Machine-learning estimates, not calculations

Within ML-estimated DFT-HSE06, a defect pair of a substitutional B impurity at the Si site and an interstitial Cl atom in zinc blende SiC is found to have a binding energy (positive if they attract) (Fermi level at mid-gap) of 2.03 eV.